These calculated values have been blurred a little, so none is exact.

Turning to diffusion of O-site N via O vacancies in zircon-type ZrSiO4 (singly positive) (remark: In r2SCAN a form with the empty site further from the guest, or the host further rearranged, lies up to 0.5 eV below the lowest compact form; The r2SCAN search in 96 sites also met a path whose top is at only about 1.8 eV), the approximate HSE06 migration energy along [1 0 0] amounts to 1.83 eV.
The approximate r2SCAN number for the E_mig within the (0 0 1) plane of Li diffusing interstitially in bulk 2H-tungsten(IV) selenide (singly positive) is about 0.4 eV.
Approximate r2SCAN E_m (3D) for P diffusing interstitially in ordered zinc blende Si0.5Ge0.5 (singly negative): about 0.64 eV.
For Al migration by the interstitial mechanism in HfO2 (Pca21, polar orthorhombic, charge +1), the migration energy along [0 0 1] at the approximate r2SCAN level of theory is about 2.17 eV.
The E_mig within the (1 0 0) plane obtained with approximate HSE06 for O diffusing interstitially in orthorhombic yttrium trifluoride (doubly negative) is about 0.6 eV.
In the case of Si diffusing interstitially in zinc(II) selenide (net charge 0), the E_m (3D) from approximate HSE06 is about 1.0 eV.
When Cr diffusing interstitially in θ-aluminium oxide (triply positive, unpaired electrons: 3) (remark: r2SCAN's barrier changed by +0.47 eV from the smaller supercell to the larger, so it may not be converged in the cell's size; In r2SCAN a form with the displaced host atom further from the guest, or the host further rearranged, lies up to 0.2 eV below the lowest compact form) is treated with approximate r2SCAN, the migration energy along [0 1 0] is 1.5 eV.
Approximate HSE06 | Ru migration by the interstitial mechanism in GeO2 (P42/mnm, rutile, charge +2) | migration energy along [1 0 0] | about 2.76 eV
The approximate r2SCAN value of the E_mig within the (0 0 1) plane for Al diffusing interstitially in hexagonal boron nitride (singly positive) is 0.7 eV.
Next is Fe diffusing interstitially in rutile titania (triply positive, unpaired electrons: 3) (remark: The test that the top is a first-order saddle didn't settle; If the spin changes on the way, to 5 unpaired electrons, the barrier in r2SCAN could be as low as 0.20 eV; In HSE06 the form with 5 unpaired electrons is 0.30 eV lower, and its own barrier is 0.24 eV), where approximate HSE06 puts the migration energy along [0 0 1] at 0.85 eV.
For Na diffusing interstitially in bulk 2H-tungsten(IV) selenide (singly positive) (remark: r2SCAN's barrier changed by -0.11 eV from the smaller supercell to the larger, so it may not be converged in the cell's size), approximate HSE06 gives the E_mig within the (0 0 1) plane as 0.73 eV.
Next is Ag diffusing interstitially in β-trisilicon tetranitride (singly positive), where approximate HSE06 puts the migration energy along [0 0 1] at about 0.0 eV.
The E_mig within the (0 0 1) plane obtained with approximate HSE06 for Ar migration by the interstitial mechanism in BN (P63/mmc, hexagonal, charge 0) is 0.16 eV.
